Estimates, from a fitted model

For each compound: ML-estimated band gap [eV]; ML-estimated room-temperature thermal conductivity [W/(m K)]; ML-estimated enthalpy of formation [eV/atom]; ML-estimated mean atomic volume [Å³]
Ag0.9Zn0.1Ge1.8Ga0.2N3: 2.3 5.6 -0.08 12.79
Sc2Sn2Te2S3: 0.8 1.19 -1.2 25.7
ZnInTeN: 1.0 5.0 -0.28 21.1
B0.95Ga0.05N: 5.6 66 -1.3 8.14
Rb3Zr2AsSe11: 1.6 0.63 -1.0 29.2
CuSrNF (R3m, #160): 1.5 2.59 -1.6 15.05
KScS2O6: 5.6 2.26 -2.2 15.11
Ce0.86Sm0.14O1.9: 3.2 6.9 -3.8 13.56
selenium(IV) fluoride: 5.9 1.28 -1.7 15.68
LiFe(SeO4)2: 2.4 3.15 -1.2 12.57
Sn2KN3 (Cmc21, #36): 1.7 12.6 -0.15 15.74
K2CuBr2F2: 2.2 1.39 -2.0 22.6
Eu2Os2O7: 0.78 4.57 -2.2 12.30
AlGa0.94Fe0.06O3: 4.8 9.0 -2.9 9.51
KN2: 3.5 4.91 -0.14 18.54
RhGdBa3O6: 2.3 1.39 -2.8 16.25
TeBr3.0362I0.1938: 2.1 0.437 -0.39 34.7
Hg0.3Zn0.7H10C4S2: 3.7 1.74 -0.12 11.16
Ba2BeGeO4: 3.8 1.71 -2.7 15.93
Cu3Bi20P3Se9: 0.26 0.60 -0.14 28.6
O4H4AlF2: 6.7 3.42 -1.7 8.66
K1.8Au0.2TiCl6: 2.0 0.67 -2.0 26.5
Eu2Mn0.94Cd0.06Ge2S6O: 2.4 1.33 -1.5 23.1
SrFe2O2: 1.2 4.00 -1.8 13.71
Ce2Rb8I18O53: 2.6 0.97 -0.9 17.24
Cu0.08Li0.92GaO2: 3.1 7.2 -2.3 10.67
Rb0.97K0.03Br: 7.0 2.08 -2.0 40.8
In2FeS3.68Se0.32: 1.4 2.07 -0.69 22.3
Br0.05Cl1.95Hg: 4.2 0.52 -0.77 27.9
O0.4As0.6AgS: 2.0 0.319 -0.33 19.73
Ni4Be2Te2H2O9: 2.5 2.96 -1.5 10.98
Zn0.91Co0.09O: 3.3 11.1 -1.7 11.88